Estimated by a model fitted to DFT

We ran estimated r2SCAN+rVV10 on a film of P2_13 RhSi(111) on I4_1/amd LuPO4(100) (remark: this method failed a lab check: work of separation) and found that its ideal work of separation (W_sep) is 0.8 J/m².
We ran estimated r2SCAN+rVV10 on I4/mcm CoSn2(101) on R-3m Bi(01-12) and found that its ideal work of separation (W_sep) is 0.9 J/m².
We ran estimated r2SCAN+rVV10 on a film of P2_1/m ZrTe3(001) on R-3 Mo3Te4(11-20) and found that its ideal work of separation (W_sep) is 0.3 J/m².
When a film of Pm-3m ZrIr3(111) on P6_3mc AlN(11-20) is calculated with estimated r2SCAN+rVV10 (remark: this method failed a lab check: work of separation), the ideal work of separation (W_sep) is 2.8 J/m².
We ran estimated r2SCAN+rVV10 on a film of C2/m Nb6C5(11-1) on Fm-3m Th(111) and found that its ideal work of separation (W_sep) is 3.4 J/m².
We ran estimated r2SCAN+rVV10 on a film of P3_221 SiO2(10-11) on Cmcm TlI(010) and found that its ideal work of separation (W_sep) is 0.8 J/m².
We ran estimated r2SCAN+rVV10 on a film of P-6m2 MoC(10-11) on Pnma NiSi(001) and found that its ideal work of separation (W_sep) is 3.8 J/m².
When a film of Cmcm CaTi2O4(010) on P-3m1 MgBe2N2(0001) is calculated with estimated r2SCAN+rVV10 (remark: this method failed a lab check: work of separation), the ideal work of separation (W_sep) is 1.7 J/m².
We ran estimated r2SCAN+rVV10 on C2/m NbTe2(10-1) on I4/m Hf5Te4(110) and found that its ideal work of separation (W_sep) is 0.7 J/m².
We ran estimated r2SCAN+rVV10 on P63/mmc Ru2B3(10-10) on F-43m CdSe(110) (remark: this method failed a lab check: work of separation) and found that its ideal work of separation (W_sep) is 1.4 J/m².
When a film of Im-3m Ta(110) on Fm-3m LiCl(100) is calculated with estimated r2SCAN+rVV10 (remark: this method failed a lab check: work of separation), the ideal work of separation (W_sep) is 0.4 J/m².
When a film of Fm-3m Rh2P(100) on Fd-3m ZnGa2O4(100) is calculated with estimated r2SCAN+rVV10 (remark: this method failed a lab check: work of separation), the ideal work of separation (W_sep) is 2.4 J/m².
We ran estimated r2SCAN+rVV10 on a film of Fm-3m DyH2(110) on Pm-3m BaSnO3(110) (remark: this method failed a lab check: work of separation) and found that its ideal work of separation (W_sep) is 2.2 J/m².
When the Hf(0001)–B-terminated AlB2(0001) interface is calculated with estimated r2SCAN+rVV10 (remark: this method has passed no lab check, and failed one on pairs that react), the separation work is 5.3 J/m².
We ran estimated r2SCAN+rVV10 on a film of Fm-3m VH2(110) on Pbcn W2C(010) and found that its ideal work of separation (W_sep) is 4.2 J/m².
When a film of I4/m Hf5Te4(110) on I-42d AgGaTe2(110) is calculated with estimated r2SCAN+rVV10 (remark: this method failed a lab check: work of separation), the ideal work of separation (W_sep) is 0.7 J/m².
We ran estimated r2SCAN+rVV10 on Fm-3m Co2FeAl(110) on I-42d ZnSiAs2(101) (remark: this method failed a lab check: work of separation) and found that its ideal work of separation (W_sep) is 1.8 J/m².
When R-3m PdCoO2(01-15) on I4/mcm Ni2B(211) is calculated with estimated r2SCAN+rVV10, the ideal work of separation (W_sep) is 3.1 J/m².
When a film of C2/m Pt3Si(110) on Fm-3m Pb(110) is calculated with estimated r2SCAN+rVV10, the ideal work of separation (W_sep) is 2.1 J/m².
When Fd-3m LuRh2(100) on P63/mmc Hf(0001) is calculated with estimated r2SCAN+rVV10, the ideal work of separation (W_sep) is 4.6 J/m².
When a film of I4/mcm CoSn2(101) on P2_12_12 Pd7Se4(010) is calculated with estimated r2SCAN+rVV10, the ideal work of separation (W_sep) is 2.1 J/m².
When a film of Fd-3m MgIn2S4(100) on Fm-3m CdO(100) is calculated with estimated r2SCAN+rVV10, the ideal work of separation (W_sep) is 0.6 J/m².
We ran estimated r2SCAN+rVV10 on a film of Pm-3m TlCl(110) on P6_3mc AlN(11-20) and found that its ideal work of separation (W_sep) is 0.7 J/m².
We ran estimated r2SCAN+rVV10 on a film of P4/mmm CuAu(001) on I4/mcm Zr2Ni(110) and found that its ideal work of separation (W_sep) is 3.9 J/m².